Neural-network predictions for materials that may not exist (not first-principles results).

Q: What does ML-r²SCAN+rVV10 with HSE06 band edges give for LiGaO2(100) (β-NaFeO2 structure) with a Co(0001) overlayer?
A: The electron barrier height is 1.72 eV.

Task: estimate the ML-r²SCAN+rVV10 with HSE06 band edges result for CaO(110) (rock salt structure) with a Cu(111) overlayer.
Answer: electron barrier height 2.26 eV

Q: What does ML-r²SCAN+rVV10 with HSE06 band edges give for Co(0001) on AlN(10−10) (wurtzite structure)?
A: The electron barrier height is 3.05 eV.

Q: What does ML-r²SCAN+rVV10 with HSE06 band edges give for Ir(111) on CaO(110) (rock salt structure)?
A: The electron barrier height is 2.60 eV.

Q: What does ML-r²SCAN+rVV10 with HSE06 band edges give for LaGaO3(010) (orthorhombic perovskite structure) with a Mo(110) overlayer?
A: The electron barrier height is 2.11 eV.

Q: What does ML-r²SCAN+rVV10 with HSE06 band edges give for GeO2(0001) (quartz structure) with a Zn(0001) overlayer?
A: The electron barrier height is 0.34 eV.

Q: What does ML-r²SCAN+rVV10 with HSE06 band edges give for ZrO2(210) (polar orthorhombic hafnia structure) with a CuAu(101) overlayer?
A: The electron barrier height is 2.36 eV.

Task: estimate the ML-r²SCAN+rVV10 with HSE06 band edges result for Y2SiO5(−111) (X2 oxyorthosilicate structure) with a CoAl(110) overlayer.
Answer: electron barrier height 2.82 eV

Task: estimate the ML-r²SCAN+rVV10 with HSE06 band edges result for Li(110) on ThO2(110) (fluorite structure).
Answer: electron barrier height 1.58 eV

Task: estimate the ML-r²SCAN+rVV10 with HSE06 band edges result for LiYF4(101) (scheelite structure) with a TiN(001) overlayer.
Answer: electron barrier height 2.59 eV

Task: estimate the ML-r²SCAN+rVV10 with HSE06 band edges result for LiTaO3(11−20) (lithium niobate structure) with a NiAl(110) overlayer.
Answer: electron barrier height 1.14 eV

Q: What does ML-r²SCAN+rVV10 with HSE06 band edges give for InTaO4(−111) (wolframite structure) with an Ir(001) overlayer?
A: The electron barrier height is 2.36 eV.

Q: What does ML-r²SCAN+rVV10 with HSE06 band edges give for Re(0001) on SrSnO3(001) (orthorhombic perovskite structure)?
A: The electron barrier height is 0.13 eV.

Task: estimate the ML-r²SCAN+rVV10 with HSE06 band edges result for Au(001) on Ca-ended CaTiO3(010) (orthorhombic perovskite structure).
Answer: electron barrier height 1.90 eV

Task: estimate the ML-r²SCAN+rVV10 with HSE06 band edges result for CaO(001) (rock salt structure) with a Fe(110) overlayer.
Answer: electron barrier height 2.21 eV

Task: estimate the ML-r²SCAN+rVV10 with HSE06 band edges result for Ta3N5(011) (pseudobrookite structure) with a Pb(111) overlayer.
Answer: electron barrier height 0.00 eV